formula, symmetry, case, method, remark, transition level above valence band (+1/0) [eV]
GaLu5S9, "P-1, no. 2", V_{S}, ML-HSE06, further charges may be stable, 2.46